Approximate values from a learned model for known or invented materials (not first-principles results)

We ran ML-r2SCAN+rVV10 with HSE06 band edges on hexagonal WSe2(0001) with a 3C-Ag(100) overlayer (remark: this method failed a lab check) and found that its hole barrier is 0.97 eV.

We ran ML-r2SCAN+rVV10 with HSE06 band edges on P42/mnm V8N(100) on I4/mmm Sr4P2O(101), fit 3 (remark: this method failed a lab check) and found that its hole barrier is 1.97 eV.

We ran ML-r2SCAN+rVV10 with HSE06 band edges on tetragonal SnO2(110) with a fluorite-type PtIn2(110) overlayer, fit 2 (remark: this method failed a lab check) and found that its hole barrier is 3.03 eV.

When Fm-3m ZrN(100) on P63cm YInO3(11-20) is calculated with ML-r2SCAN+rVV10 with HSE06 band edges (remark: this method failed a lab check), the hole barrier is 3.45 eV.

When C2/c Pd5B2(100) on P63/mmc BaAgSb(0001) is calculated with ML-r2SCAN+rVV10 with HSE06 band edges (remark: this method failed a lab check), the hole barrier is -0.37 eV.

When rhombohedral RbNdS2(10-14) with a marcasite-type NiSb2(010) overlayer is calculated with ML-r2SCAN+rVV10 with HSE06 band edges (remark: this method failed a lab check; 4f levels left out), the hole barrier is 1.78 eV.

When trigonal BaMg2P2(10-11) with a cubic YPd3(110) overlayer is calculated with ML-r2SCAN+rVV10 with HSE06 band edges (remark: this method failed a lab check), the hole barrier is 1.27 eV.

We ran ML-r2SCAN+rVV10 with HSE06 band edges on tetragonal MgSiAs2(110) with a FeB-type ZrGe(110) overlayer (remark: this method failed a lab check) and found that its hole barrier is 1.02 eV.